Estimates, from a fitted model

# ML-estimated room-temperature thermal conductivity [W/(m K)]; ML-estimated Debye temperature [K]; ML-estimated bulk modulus [GPa]; ML-estimated Young modulus [GPa]; ML-estimated melting point [K]
Cu0.55Zn0.45Cr2S4 is 3.41 365 90 100 1592
Cd0.89Mg0.11CO3 is 2.88 404 100 90 1266
Bi2 Cd1 Ti4 is 1.77 232 90 110 1472
Ba1 Bi1 F1 Fe1 S3 is 0.94 232 44 61 1261
Nb1 Ni1 Sb1 is 7.7 298 140 160 1601
H1 Lu1 Mo2 O8 is 2.76 331 90 90 1333
K1 Te1 Tl1 is 0.62 122 16 22 846
ZnIn3SnSb5 is 3.22 215 48 57 777
In₀.₁₁Al₀.₈₉As is 16.5 364 72 100 1665
europium disilicate is 4.99 429 130 150 1901
As4 Eu3 Ge2 is 1.92 228 48 73 1368
Cl14 Se2 Sr3 is 0.74 192 20 23 647
Er1 Gd1 O3 is 2.44 398 150 190 2508
O6 Sc1 Y3 is 8.4 521 160 190 2590
ordered Hf₀.₄Zr₀.₆S₂ is 5.7 250 37 62 1667
SrI0.04Br0.96F is 1.34 246 48 56 1212